# Surrogate-model predictions for possibly hypothetical materials

## monolayer α-In2Se3 (octahedral In down) on In(101)
ML-r2SCAN+rVV10 with HSE06 band edges results
remark: this method failed a lab check
electron barrier: -0.55 eV

## Ag(111)/SnS₂ monolayer junction
ML-r2SCAN+rVV10 with HSE06 band edges results
remark: this method failed a lab check
electron barrier: 0.14 eV

## Bi(0001)/SnSe₂ monolayer junction
ML-r2SCAN+rVV10 with HSE06 band edges results
remark: this method failed a lab check
electron barrier: 0.11 eV

## Nb(100)/SnS monolayer junction
ML-r2SCAN+rVV10 with HSE06 band edges results
remark: this method failed a lab check
electron barrier: 0.85 eV

## HfTe₂/HfSe₂ monolayer junction
ML-r2SCAN+rVV10 with HSE06 band edges results
remark: this method failed a lab check
electron barrier: 0.26 eV

## monolayer ZrS2 on Bi(0001)
ML-r2SCAN+rVV10 with HSE06 band edges results
remark: this method failed a lab check
electron barrier: 0.25 eV

## graphite/BiOBr monolayer junction
ML-r2SCAN+rVV10 with HSE06 band edges results
remark: this method failed a lab check
electron barrier: -0.17 eV

## Pd(111)/WSSe monolayer (S side down) junction
ML-r2SCAN+rVV10 with HSE06 band edges results
remark: this method failed a lab check
electron barrier: 0.90 eV

## WSi₂(110)/PtSe₂ monolayer junction
ML-r2SCAN+rVV10 with HSE06 band edges results
remark: this method failed a lab check
electron barrier: 0.91 eV

## Ag(110)/PdS₂ monolayer junction
ML-r2SCAN+rVV10 with HSE06 band edges results
remark: this method failed a lab check
electron barrier: 0.44 eV

## monolayer α-In2Se3 (octahedral In down) on Re(0001)
ML-r2SCAN+rVV10 with HSE06 band edges results
remark: this method failed a lab check
electron barrier: -0.20 eV

## TaS₂/PtS₂ monolayer junction
ML-r2SCAN+rVV10 with HSE06 band edges results
remark: this method failed a lab check
electron barrier: 1.71 eV